Estimates for ideal, clean interfaces

Within surrogate r2SCAN+rVV10, Nb₃Au(111) grown on fcc Co(100) is found to have a work of separation per unit area of 4.1 J/m2. P63/mmc Co(10-10) on Pbca ZnSb(100) was studied in surrogate r2SCAN+rVV10 (remark: this method failed a lab check: work of separation), where its work of separation per unit area equals 2.2 J/m2. LiPb(011̄2) grown on hexagonal MoTe₂(0001) was studied in surrogate r2SCAN+rVV10 (remark: this method failed a lab check: work of separation), where its work of separation per unit area equals 0.4 J/m2. Within surrogate r2SCAN+rVV10, Bi₃Se₄(0001) grown on Cr₃C₂(100) is found to have a work of separation per unit area of 2.7 J/m2. Within surrogate r2SCAN+rVV10, Co₂Al₉(001) grown on AlB₂(101̄2) is found to have a work of separation per unit area of 3.1 J/m2. YbHg(111) grown on TbTe(100) was studied in surrogate r2SCAN+rVV10, where its work of separation per unit area equals 1.2 J/m2. Within surrogate r2SCAN+rVV10, V₂AlC(0001) grown on CoGa(110) is found to have a work of separation per unit area of 4.8 J/m2. Within surrogate r2SCAN+rVV10, Hf₃Te₂(001) grown on IrGe(011) is found to have a work of separation per unit area of 0.6 J/m2.